Approximate values from a learned model for real and hypothetical materials (not calculations):

1. ScCu contact to zinc selenide (001): ML-DFT-r2SCAN interface energy -1.1 J/m²
2. HgMnO12Te3 (#14): ML-r2SCAN+U, with HSE06's ε∞ static dielectric constant 12
3. bismuth oxychloride monolayer/cadmium(0001): ML-r2SCAN+rVV10 unrelaxed work of separation 0.3 J/m²
4. amorphous Ta55Si22Hf13Ti10 oxide: ML-r2SCAN+rVV10 (remark: a learned potential made the glass) density 6.3 g/cm³